Task: estimate the ML-HSE06 with spin–orbit coupling result for the AlP1−xSbx (x = 0.5)/In0.875Ga0.125P0.4375Sb0.5625 interface, coherently strained to (001)-oriented InP (remark: this method failed a lab check).
Answer: electron barrier from the first layer into the second -0.2 eV

Q: What does ML-r2SCAN give for Ag2PtZn3 in R-3m?
A: The estimated band gap is 0.0 eV.

Task: estimate the ML-PBEsol result for the (0001) surface plane of Pr2Ir3Si in P63/mmc.
Answer: work function 2.7 eV

Task: estimate the ML-r2SCAN result for Hf2AlCu6O6 in P-4m2.
Answer: bulk modulus 154 GPa

Task: estimate the ML-r2SCAN result for YRu deposited on amorphous SiO2 (remark: a learned potential made the glass).
Answer: unrelaxed work of separation 2.1 J/m²

Q: What does ML-r2SCAN give for W4RuIr in P4/nmm?
A: The estimated band gap is 0.0 eV.

Task: estimate the ML-r2SCAN result for Y10Bi3BTeS5 in P3m1.
Answer: estimated band gap 0.0 eV

Task: estimate the ML-r2SCAN result for Gd3Hf3BiTe2Cl4O16 in P-1.
Answer: static dielectric constant 21

Q: What does ML-r2SCAN give for the (11-20) surface of ZnBeTe2 in R3m?
A: The ionization potential is 5.4 eV.

Task: estimate the ML-r2SCAN result for Sc4Pt5Al in P4/mmm.
Answer: formation energy -1.2 eV per atom

Task: estimate the ML-r²SCAN+rVV10 result for Rh2GaAs in Pmc21.
Answer: estimated band gap 0.0 eV

Task: estimate the ML model of a learned potential result for amorphous Ge74Ta26 oxide.
Answer: density 4.2 g/cm³

Task: estimate the ML-r2SCAN result for Ba12BiV7O32 in Cm (temp. 300 K).
Answer: isotopically pure lattice thermal conductivity 0.7 W/(m K)

Q: What does ML-r²SCAN+U give for SrMn7O12 in Im-3 (remark: without LO-TO splitting)?
A: The highest zone-center phonon frequency is 575 cm⁻¹.

Q: What does ML-r²SCAN+rVV10 give for amorphous Si0.38Sc0.27Ti0.23Al0.12O0.96N0.564 (remark: a learned potential made the glass)?
A: The density is 3.4 g/cm³.

Q: What does ML-r²SCAN, quasi-harmonic to first order give for Mg3Zn in Ibam?
A: The mean linear thermal expansion at 300 K by r2SCAN is 21 10⁻⁶/K.